amorphous Si77B19Al4 oxynitride with 50% N; ML-r²SCAN (remark: a learned potential made the glass); static dielectric constant 5.83
a-(K2O)0.492(Ta2O5)0.203(HfO2)0.305; ML-r2SCAN with HSE06's shift (remark: a learned potential made the glass; this method failed a lab check); estimated Tauc gap 4.93 eV